Estimated by a model fitted to DFT

[ML-estimated HSE06] 4H-SiC (space group P63mc), 1NN complex of a single Ni interstitial with C occupying one Si site: energy released by the reaction C_Si(0) + Ni_i(+1) → C_Si–Ni_i(+1) = 1.16 eV